Neural-network predictions (not simulated directly)

[ML-r2SCAN+rVV10 shifted to the HSE06 gap] Ga2Te5 (Pnnm): birefringence at 589 nm = 1.77
[ML-r2SCAN+rVV10 shifted to the HSE06 gap] hexagonal Ca1 Ga1 O4 Y1 (P63/mmc): birefringence at 589 nm = 0.033
[ML-r2SCAN+rVV10 shifted to the HSE06 gap] triclinic C16H18AgO10 (P-1): birefringence at 589 nm = 0.48
[ML-r2SCAN+rVV10 shifted to the HSE06 gap] tetragonal Bi2 Cs7 Li4 Na1 Sb2 (P-42m): birefringence at 589 nm = 0.175
[ML-r2SCAN shifted to the HSE06 gap] monoclinic H3 N1 Sc2 (C2/m): birefringence at 589 nm = 0.223
[ML-r2SCAN shifted to the HSE06 gap + spin-orbit coupling] triclinic Ba1 Bi1 Ca6 Na1 Se9 (P-1): birefringence at 589 nm = 0.113
[ML-r2SCAN+rVV10 shifted to the HSE06 gap] rhombohedral Ba4 Se3 Te1 (R-3m): birefringence at 589 nm = 0.0040
[ML-r2SCAN+rVV10 shifted to the HSE06 gap] monoclinic Bi1 Br6 In2 Tl1 (P21/c): birefringence at 589 nm = 0.090
[ML-r2SCAN shifted to the HSE06 gap] Cs2Sr4TiRu2O12 (P3m1): birefringence at 589 nm = 0.129
[an ML model of an independent-particle absorption spectrum (r2SCAN+rVV10, shifted to HSE06's gap)] monoclinic Hg3 Rb2 S8 Sn2 (P21/c): birefringence at 589 nm = 0.138
[ML-r2SCAN+rVV10 shifted to the HSE06 gap] trigonal F6 Li1 Rb1 Sn1 (P-31c): birefringence at 589 nm = 0.0057
[ML-r2SCAN+U shifted to the HSE06 gap] monoclinic MnF3·3H2O (P21/c): birefringence at 589 nm = 0.098
[ML-r2SCAN+U shifted to the HSE06 gap] monoclinic La1 O6 Sn2 Sr1 (C2/c): birefringence at 589 nm = 0.42
[ML-r2SCAN+U shifted to the HSE06 gap] monoclinic Fe4 O18 Sn3 Sr3 Ti2 (C2): birefringence at 589 nm = 0.177
[ML-r2SCAN shifted to the HSE06 gap] monoclinic O4 V1 Y1 (P21/c): birefringence at 589 nm = 0.110
[ML-r2SCAN+rVV10 shifted to the HSE06 gap] monoclinic K2 Se3 Te1 (P21/c): birefringence at 589 nm = 0.39